Estimated by a model fitted to DFT

* α-Al2O3, Ca_Al substitution next to a Hf_Al substitution: estimated HSE06 binding energy with pair and constituents neutral 6.5 eV
* wurtzite GaN, complex of the W_Ga substitutional defect and S on the N sublattice at nearest-neighbour separation: ML-predicted HSE06 binding energy in the neutral charge state 0.49 eV
* HfO2 [Pca21], As on Hf's site next to interstitial N: surrogate HSE06 charge-neutral pair binding energy 2.19 eV